ML-r2SCAN+rVV10 predicts that rhombohedral CsAmSe<sub>2</sub> (cesium americium selenide) (R-3m, No. 166) has a plasma frequency of 1.35 eV.

ML-DFT-r2SCAN gives tetragonal Pd-Pt-Cu compound Pd<sub>3</sub>Pt<sub>12</sub>Cu (P4/mmm, No. 123) a plasma frequency of 5.72 eV.

ML-DFT-r2SCAN predicts that tetragonal Ta-Ni-Pt compound TaNiPt<sub>2</sub> (I4/mmm, No. 139) has a plasma frequency of 4.53 eV.

ML-DFT-r2SCAN predicts that tetragonal Co1 Mn3 Nb2 V8 Zr1 (P4mm, No. 99) has a plasma frequency of 3.45 eV.